silver indium tungstate (P2/c, monoclinic), N$_{\mathrm{O}}$, at the allowed chemical potentials that minimize its formation energy | ML-r2SCAN with HSE06 band edges (remark: further charges may be stable) | defect formation energy ΔH$_D$,q (q = 0, E$_F$ = E$_V$): 4.36 eV